MgSrSe₂ [P3m1, trigonal] by ML-r2SCAN meta-GGA → electron effective mass m* 0.29 m_e